# Values estimated by a neural network for materials that may not exist (not simulated directly)

Calculations on B4C (010) covered by AgInTe2 (110) with ML-r²SCAN+rVV10 with HSE06 band edges yield a VBO (film − the substrate) of 1.07 eV.
With ML-r²SCAN+rVV10 with HSE06 band edges, we obtain for rhombohedral GeTe (11-20) covered by Li3Sb (110) a VBO (film − the substrate) of 0.04 eV.
With ML-r²SCAN+rVV10 with HSE06 band edges, we obtain for InP (100) covered by Ba3TiS5 (001) a VBO (film − the substrate) of -0.16 eV.
Calculations on Ba2ZrO4 (001) covered by SrMg2Bi2 (0001) with ML-r²SCAN+rVV10 with HSE06 band edges yield a VBO (film − the substrate) of 3.92 eV.
With ML-r²SCAN+rVV10 with HSE06 band edges, we obtain for Rb2Se (110) covered by Ca2SiO4 (010) a VBO (film − the substrate) of -2.07 eV.
With ML-r²SCAN+rVV10 with HSE06 band edges, we obtain for CsH (100) covered by CaI2 (0001) a VBO (film − the substrate) of -3.04 eV.
With ML-r²SCAN+rVV10 with HSE06 band edges, we obtain for PrCuS2 (110) covered by CdGeAs2 (110) (remark: 4f levels left out) a VBO (film − the substrate) of 0.70 eV.
With ML-r²SCAN+rVV10 with HSE06 band edges, we obtain for SiSe2 (110) covered by Sb2Se3 (100) a VBO (film − the substrate) of 0.85 eV.
Calculations on CaMg2Sb2 (0001) covered by Sr2NBr (0001) with ML-r²SCAN+rVV10 with HSE06 band edges yield a VBO (film − the substrate) of -2.13 eV.
Calculations on Sr2AsF (001) (I41/amd) covered by SrTiO3 (110) with ML-r²SCAN+rVV10 with HSE06 band edges yield a VBO (film − the substrate) of -3.02 eV.
With ML-r²SCAN+rVV10 with HSE06 band edges, we obtain for KNdS2 (0001) covered by Sr2In2O5 (100), lattice match 3 (remark: 4f levels left out) a VBO (film − the substrate) of 0.49 eV.
With ML-r²SCAN+rVV10 with HSE06 band edges, we obtain for MoO3 (100) covered by Ca2ZnN2 (001) a VBO (film − the substrate) of 2.50 eV.
Calculations on MgTa2O6 (100) covered by As2Se3 (010) with ML-r²SCAN+rVV10 with HSE06 band edges yield a VBO (film − the substrate) of 2.88 eV.
With ML-r²SCAN+rVV10 with HSE06 band edges, we obtain for tetragonal ZrO2 (100) covered by SrTiO3 (100), lattice match 2 a VBO (film − the substrate) of 0.57 eV.
Calculations on AlGaN2 (010) [wurtzite (10-10)] covered by As2O5 (100) with ML-r²SCAN+rVV10 with HSE06 band edges yield a VBO (film − the substrate) of -1.78 eV.
Calculations on hexagonal MoTe2 (0001) covered by LaFeO3 (110) with ML-r²SCAN+rVV10 with HSE06 band edges yield a VBO (film − the substrate) of -1.11 eV.